Estimated by a model fitted to DFT

With ML-predicted r2SCAN+rVV10, we obtain for R-3m AgScO2(01-12) on P-3m1 MgI2(01-11) a W$_{sep}$ of 0.5 J m-2.